Mg4RhAl (F-43m) by ML-r2SCAN → imaginary dielectric function ε_2 (interband only) at 0.75 eV 56
ZrU2Hf4P7 (P-6m2) by ML-r2SCAN → D(E_F) 0.447 per eV per atom